Bi2 K4 O5 (space group #2) by ML-r2SCAN with spin–orbit coupling -> spin-orbit-induced spin splitting in the conduction band 0 meV
ZrBi2O5 (space group C2/c) by ML-r2SCAN with spin–orbit coupling -> spin-orbit-induced spin splitting in the conduction band 0 meV